Surrogate-model predictions

With ML-estimated hybrid DFT (HSE06), we obtain for La on Zn's site next to interstitial N in wurtzite ZnO (P63mc) a pair binding energy (energy released on pairing) for La$_{Zn}^{+}$ + N$_{i}^{-}$ -> (La$_{Zn}$–N$_{i}$)$^{0}$ of 0.97 eV.
With ML-estimated hybrid DFT (HSE06), we obtain for Ga on Si's site next to Te on Si's site in 4H-SiC (P63mc) (remark: shallow levels aren't counted) a (-/0) defect level below the bottom of the conduction band of 0.42 eV.
Calculations on the Ca$_{Be}$–Zn$_{Be}$ complex in bromellite (beryllium monoxide) with ML-hybrid DFT (HSE06) yield a pair binding energy (energy released on pairing) for Ca$_{Be}^{+}$ + Zn$_{Be}^{+}$ -> (Ca$_{Be}$–Zn$_{Be}$)$^{2+}$ of -0.17 eV.
With estimated hybrid DFT (HSE06), we obtain for the Ta$_{Hf}$–Li$_{i}$ complex in baddeleyite-type hafnium(IV) oxide (remark: shallow levels aren't counted) a (-/0) defect level above the top of the valence band of 5.58 eV.
With ML-predicted hybrid DFT (HSE06), we obtain for the V$_{Si}$–H$_{i}$ complex in alpha-quartz silicon(IV) oxide a pair binding energy (energy released on pairing) for V$_{Si}^{2-}$ + H$_{i}^{-}$ -> (V$_{Si}$–H$_{i}$)$^{3-}$ of 4.68 eV.
Calculations on the Ge$_{B}$–Ti$_{B}$ complex in h-boron nitride with estimated hybrid DFT (HSE06) (remark: shallow levels aren't counted) yield a (+/2+) defect level above the top of the valence band of 1.79 eV.
Calculations on the In$_{Ga}$–K$_{Ga}$ complex in β-gallium sesquioxide (C2/m) with ML-predicted hybrid DFT (HSE06) (remark: shallow levels aren't counted) yield a (0/+) defect level above the top of the valence band of 0.64 eV.
With surrogate hybrid DFT (HSE06), we obtain for the C$_{Ga}$–P$_{Ga}$ complex in wurtzite gallium mononitride a pair binding energy (energy released on pairing) for Fermi level at the valence band maximum of -0.09 eV.